{"compound": "niobium sesquioxide (Nb2O3)", "space_group": "P2_1/c, No. 14", "system": "Nb-site Ti, in the growth that favours it most", "method": "ML-r²SCAN with HSE06 band edges", "remark": "further charges may be stable", "formation energy with the Fermi level at midgap [eV]": -0.01}